| Crystal | Method | Remark | Valence-band offset (first layer minus the second layer) [eV] |
|---|---|---|---|
| Hg0.625Zn0.375S0.8125Te0.1875/Zn0.0625Cd0.625Mg0.3125S heterojunction, (001) orientation, at the in-plane lattice constant of Zn0.0625Cd0.9375S | ML-HSE06+SOC | this method failed a lab check | 0.98 |
| AlP/In0.125Al0.75Ga0.125As0.875P0.125 heterojunction, (001) orientation, at the in-plane lattice constant of Ga0.625Al0.375As | ML-HSE06+SOC | this method failed a lab check | -0.46 |
| InAlAs (In fraction 0.75)/AlPSb (Sb fraction 0.625) heterojunction, (001) orientation, at the in-plane lattice constant of InP | ML-HSE06+SOC | this method failed a lab check | -0.10 |
| InGaAs (In fraction 0.375)/In0.5625Al0.4375P0.625Sb0.375 heterojunction, (001) orientation, at the in-plane lattice constant of InP | ML-HSE06+SOC | this method failed a lab check | -0.04 |
| In0.6875Al0.3125As0.8125P0.1875/In0.5Ga0.5As on GaSb(001) | ML-HSE06+SOC | this method failed a lab check | -0.25 |
| HgMgTe (Hg fraction 0.125)/Hg0.375Cd0.625S0.3125Te0.6875 heterojunction, (001) orientation, at the in-plane lattice constant of CdTe | ML-HSE06+SOC | this method failed a lab check | -0.54 |
| HgMgTe (Hg fraction 0.625)/CdMgTe (Cd fraction 0.875) heterojunction, (001) orientation, at the in-plane lattice constant of CdTe | ML-HSE06+SOC | this method failed a lab check | 0.18 |
| InAsP (P fraction 0.625)/InAlAs (In fraction 0.25) heterojunction, (001) orientation, at the in-plane lattice constant of InP | ML-HSE06+SOC | this method failed a lab check | 0.11 |